RbNaMg2F6 (space group Fm-3m) by ML-r2SCAN+rVV10 -> volume per atom 12 A^3/atom
Co2Te2W2O11 (space group Pmmn) by ML-DFT (r2SCAN) -> volume per atom 14 A^3/atom
K2TaNpO6 (space group Fm-3m) by ML-DFT (r2SCAN) -> volume per atom 14 A^3/atom
Zn4GaAl4 (space group I4/mmm) by ML-DFT (r2SCAN) -> volume per atom 15 A^3/atom